Output of a DFT surrogate for possibly hypothetical materials (not first-principles results):

Calculations on PdTiO4 [No. 119] with ML-DFT-r2SCAN yield a r2SCAN electronic dielectric constant of 9.4.
Calculations on Sr3Nb4O12F2 [No. 166] with ML-DFT-r2SCAN yield a r2SCAN electronic dielectric constant of 4.65.